Estimated by a model fitted to DFT

estimated r²SCAN+rVV10 gives Al(111)/InBi(001) a work of separation of 0.7 J/m².

estimated r²SCAN+rVV10 gives HfSi(110)/DyCl₃(021) (remark: this method failed a lab check: work of separation) a work of separation of 0.74 J/m².

estimated r²SCAN+rVV10 gives Pm-3m YAg(110) on P-3m1 CaMg2As2(0001) (remark: this method failed a lab check: work of separation) a work of separation of 1.34 J/m².

estimated r²SCAN+rVV10 gives LiBr(110)/Bi₂OS₂(001) a work of separation of 0.28 J/m².

estimated r²SCAN+rVV10 gives CuAu₃(111)/RhF₃(101̄4) (remark: this method failed a lab check: work of separation) a work of separation of 1.6 J/m².

estimated r²SCAN+rVV10 predicts that a Nb(110) coating on Si-terminated CoSi(111) (remark: this method has passed no lab check, and failed one on pairs that react) has a work of separation of 4.45 J/m².

estimated r²SCAN+rVV10 predicts that Co₂Al₉(101)/Cu₂O(111) (remark: this method failed a lab check: work of separation) has a work of separation of 2.31 J/m².

estimated r²SCAN+rVV10 gives HgF₂(111)/CaMg₂Sb₂(0001) a work of separation of 2.02 J/m².

estimated r²SCAN+rVV10 gives GaAs(110)/AgInS₂(110) a work of separation of 1.38 J/m².

estimated r²SCAN+rVV10 gives TiGa₃(112)/Ti₃AlN(100) a work of separation of 2.76 J/m².

estimated r²SCAN+rVV10 gives P63/mmc CuS(0001) on P-3m1 BaMg2P2(0001) (remark: this method failed a lab check: work of separation) a work of separation of 1.21 J/m².

estimated r²SCAN+rVV10 predicts that hexagonal La(0001)/CaI₂(0001) (remark: this method failed a lab check: work of separation) has a work of separation of 0.28 J/m².

estimated r²SCAN+rVV10 predicts that Al(100)/Ho(101̄0) has a work of separation of 2.7 J/m².

estimated r²SCAN+rVV10 predicts that Cmcm TiSi2(010) on P21/m ZrSe3(001) (remark: this method failed a lab check: work of separation) has a work of separation of 1.6 J/m².

estimated r²SCAN+rVV10 predicts that Mg(101̄0)/BiAlO₃(112̄0) (remark: this method failed a lab check: work of separation) has a work of separation of 2.62 J/m².

estimated r²SCAN+rVV10 predicts that an Au(001) coating on CaO(110) (remark: this method failed a lab check: a work of adhesion's change between two substrates) has a work of separation of 1.31 J/m².

estimated r²SCAN+rVV10 predicts that a Ni(111) coating on ZnF₂(110) (remark: this method failed a lab check: a work of adhesion's change between two substrates) has a work of separation of 0.83 J/m².

estimated r²SCAN+rVV10 predicts that cubic TaN(100)/Ba₃SnO(110) has a work of separation of 0.68 J/m².

estimated r²SCAN+rVV10 predicts that P4/mmm FePd(101) on Pm-3m HfIr3(100) has a work of separation of 4.31 J/m².

estimated r²SCAN+rVV10 gives Pb(100)/ScPd₃(100) a work of separation of 2.35 J/m².

estimated r²SCAN+rVV10 gives TaP(001)/AgGaSe₂(110) (remark: this method failed a lab check: work of separation) a work of separation of 2.62 J/m².

estimated r²SCAN+rVV10 gives an Ir(001) coating on Ti₂N(101) (remark: this method has passed no lab check, and failed one on pairs that react) a work of separation of 4.6 J/m².

estimated r²SCAN+rVV10 predicts that CrB(010)/NdS(100) has a work of separation of 2.88 J/m².

estimated r²SCAN+rVV10 gives V₃S(101)/Cu₃Al(100) a work of separation of 2.77 J/m².